Machine-learning estimates, not calculations

C_O bound to a nearest-neighbour O vacancy [-2] in ZrO2 (monoclinic) was studied in ML-predicted r2SCAN, where its rate-limiting migration barrier equals 3 eV.